LaFeN2 (P3121), temp. 300 K by ML-r2SCAN -> median heat-carrier lifetime 29.0 ps
La2Zn4Ga5 (P63/mcm) by ML-r2SCAN -> avg. Im ε_inter for λ from 800 to 2500 nm 50.7
Nb2Se5 (P21/m) by ML-r²SCAN+rVV10 -> second-order elastic constant C12 21 GPa
Ba12SrPd7 (R-3) by ML-r2SCAN -> interconnect figure of merit ρλ 62.7 ×10⁻¹⁶ Ω m²